Estimated by a model fitted to DFT

cubic TbHg (110) covered by cubic DyH<sub>2</sub> (110) / ML-r²SCAN+rVV10 / work of separation W<sub>sep</sub> 1.77 J/m^2
R-3m KLaTe2(10-14) on Pnnm InS(010) / ML-r²SCAN+rVV10 / work of separation W<sub>sep</sub> 0.59 J/m^2
C49 ZrSi<sub>2</sub> (010) covered by ZrSi2-type HfGe<sub>2</sub> (001) / ML-r²SCAN+rVV10 / work of separation W<sub>sep</sub> 2.64 J/m^2
cubic BaO (100) covered by monoclinic SrGa<sub>4</sub>O<sub>7</sub> (110) / ML-r²SCAN+rVV10 / work of separation W<sub>sep</sub> 1.4 J/m^2
zircon-type YVO<sub>4</sub> (110) covered by orthorhombic SrSn (001) / ML-r²SCAN+rVV10 (remark: this method failed a lab check: work of separation) / work of separation W<sub>sep</sub> 0.65 J/m^2
TiSi2-type RuAl<sub>2</sub> (111) covered by tetragonal InGaP<sub>2</sub> (100) [zincblende (110)] / ML-r²SCAN+rVV10 / work of separation W<sub>sep</sub> 1.73 J/m^2
K2NiF4-structured Sr<sub>2</sub>TiO<sub>4</sub> (001)/Fe (110) interface / ML-r²SCAN+rVV10 (remark: this method failed a lab check: a work of adhesion's change between two substrates) / work of separation W<sub>sep</sub> 1.12 J/m^2
C2/m Pt3Si(110) on Fm-3m Ca(100) / ML-r²SCAN+rVV10 / work of separation W<sub>sep</sub> 2.9 J/m^2
Pm-3m ThRh3(100) on I4/mmm NbGa3(001) / ML-r²SCAN+rVV10 / work of separation W<sub>sep</sub> 4.49 J/m^2
F-43m CdTe(100) on R-3c MgCO3(10-14) / ML-r²SCAN+rVV10 / work of separation W<sub>sep</sub> 0.26 J/m^2
fluorite CaF<sub>2</sub> (110) covered by tetragonal Pt<sub>3</sub>Ge (112) / ML-r²SCAN+rVV10 (remark: this method failed a lab check: work of separation) / work of separation W<sub>sep</sub> 0.8 J/m^2
Fm-3m Co(100) on F-43m GaAs(100) / ML-r²SCAN+rVV10 (remark: this method failed a lab check: work of separation) / work of separation W<sub>sep</sub> 2.53 J/m^2
cubic GaAs (110) covered by hexagonal Hf<sub>5</sub>Al<sub>3</sub>N (10-10) / ML-r²SCAN+rVV10 (remark: this method failed a lab check: work of separation) / work of separation W<sub>sep</sub> 2.08 J/m^2
α-NdB<sub>3</sub>O<sub>6</sub> (10-1) covered by rhombohedral CuAlO<sub>2</sub> (01-12) / ML-r²SCAN+rVV10 / work of separation W<sub>sep</sub> 0.89 J/m^2
orthorhombic Sn<sub>2</sub>S<sub>3</sub> (001) covered by rhombohedral Bi<sub>2</sub>Te<sub>3</sub> (0001) / ML-r²SCAN+rVV10 / work of separation W<sub>sep</sub> 0.23 J/m^2
Fm-3m Ni(111) on Fm-3m Li2Se(111) / ML-r²SCAN+rVV10 (remark: this method failed a lab check: work of separation) / work of separation W<sub>sep</sub> 0.81 J/m^2